| crystal | space group | system | method | remark | result |
|---|---|---|---|---|---|
| Co6Zn4MgO16 | #8 | - | ML-r²SCAN+U | - | predicted band gap 0.91 eV |
| Ba0.5Pb0.5Hf0.75Sn0.25O3/AgTaO3, coherently strained to (001)-oriented KTaO3 | - | - | an ML model of a dielectric-dependent hybrid+SOC | this method failed a lab check | electron barrier from the first layer into the second -0.76 eV |
| MgS | #194 | (11-24) slab | ML-DFT (PBEsol) | - | ionization potential 5.54 eV |
| Be2GeO4 | #7 | - | ML-r2SCAN meta-GGA | - | static dielectric constant 6.54 |
| bilayer CrOCl | - | - | ML-r²SCAN+rVV10 | this method failed a lab check | work of separation 0.238 J/m² |
| BaCdSe2 | #8 | Ba antisite on the Cd site (Ba_Cd), defect formation energy minimized over growth conditions | ML-r²SCAN+rVV10 with HSE06 band edges | further charges may be stable | formation energy with Fermi level in mid gap 1.31 eV |
| monolayer arsenene on an Ir(100) electrode | - | - | ML-r²SCAN+rVV10 | - | unrelaxed work of separation 2.55 J/m² |
| Ni6GaInMnZr | #12 | - | ML-r2SCAN meta-GGA | - | plasma frequency 2.72 eV |